| Formula | Symmetry | System | Theory | Remark | Result |
|---|---|---|---|---|---|
| La2NiPtGe2 | P1 | - | ML-r²SCAN | - | formation energy -0.97 eV per atom |
| In0.3125Al0.6875P/Al0.75Ga0.25As0.6875Sb0.3125 heterojunction grown on GaAs(001) | - | - | ML-HSE06 with spin–orbit coupling | this method failed a lab check | electron barrier from the first layer into the second 0.21 eV |
| K2Ag2ZrSe4 | C222 | (101) surface | ML-r2SCAN+rVV10 | - | ionization potential 4.72 eV |
| Ba2ZrTiO6 | P4mm | Ta on Zr's site | ML-r2SCAN with HSE06 band edges | further charges may be stable | transition level above valence band (+1/0) 3.61 eV |
| LaScSi2Al2 | No. 164 | - | ML-r²SCAN | - | shear modulus 55 GPa |
| ScNbO4 | P-1 | - | ML-r²SCAN | without LO-TO splitting | highest zone-center phonon frequency 843 cm⁻¹ |
| amorphous Si82O9C9 at 2.339 g/cm³ | - | - | ML-r2SCAN+rVV10 | a learned potential made the glass | formation energy -0.09 eV/atom |
| Si0.46875Ge0.53125/Si heterojunction grown on Ge(110) | - | - | ML-HSE06 with spin–orbit coupling | this method failed a lab check | hole barrier from the first layer into the second 0.28 eV |
| Mg8PtSi2 | No. 15 | - | ML-r²SCAN | - | shear modulus 30.8 GPa |
| TaPd3 | No. 119 | - | ML-r²SCAN | - | mean linear thermal expansion at 300 K 9.1 ppm/K |
| SrZrO3/BiIn0.5Y0.5O3 heterojunction grown on BaSnO3(001) | - | - | an ML model of a dielectric-dependent hybrid with spin–orbit coupling | this method failed a lab check | hole barrier from the first layer into the second -1.28 eV |
| amorphous Si0.45P0.19Se0.36 | - | - | ML-r2SCAN with HSE06's shift | a learned potential made the glass; this method failed a lab check | predicted Tauc gap 1.75 eV |
| Hg0.125Cd0.125Mg0.75Te/In0.5Al0.5Sb heterojunction grown on InAs0.4375Sb0.5625(001) | - | - | ML-HSE06 with spin–orbit coupling | this method failed a lab check | electron barrier from the first layer into the second -0.21 eV |
| Ge10H5BrF6O3Se | No. 26 | - | ML-r2SCAN+rVV10 | - | mean electron effective mass 1.05 electron masses |
| In0.875Ga0.125As/In0.4375Al0.375Ga0.1875As on InP(001) | - | - | ML-HSE06 with spin–orbit coupling | this method failed a lab check | electron barrier from the first layer into the second 0.54 eV |
| Li2O2H2SeCl4 | No. 36 | - | ML-r²SCAN | - | electronic permittivity 3.28 |
| Mg7SiN6 | Pbcn | - | ML-r²SCAN | - | hole mass 2.96 m_e |
| strontium fluoride chloride (SrClF) | No. 129 | substitutional O on the F site (OF), in the growth that favours it most | ML-r2SCAN with HSE06 band edges | further charges may be stable | formation energy with Fermi level in mid gap 0.23 eV |
| Ra3ZnNb2O9 | P-3m1 | W on Zn's site | ML-r2SCAN with HSE06 band edges | further charges may be stable | transition level above valence band (+1/0) 3.86 eV |
| Cs4MgTl4Sn8 | No. 71 | at 300 K | ML-r²SCAN | - | isotopically pure lattice thermal conductivity 0.250 W/(m K) |
| Tl6Bi4P12Se4O41 | No. 1 | - | ML-r2SCAN+rVV10 | - | shear modulus 18.3 GPa |
| crystalline IrNb/amorphous HfO2 interface | - | - | ML-r²SCAN | a learned potential made the glass | unrelaxed work of separation 3.78 J/m² |
| MgF2(101) (P4_2/mnm) with a NiSi2(111) (Fm-3m) overlayer, fit 4 | - | - | ML-r2SCAN+rVV10 with HSE06 band edges | this method failed a lab check | electron barrier 2.76 eV |
| AgNbO3/Sr0.5Ca0.5Sn0.25Ti0.75O3 heterojunction grown on BiGa0.75Sc0.25O3(001) | - | - | an ML model of a dielectric-dependent hybrid with spin–orbit coupling | this method failed a lab check | hole barrier from the first layer into the second 1.07 eV |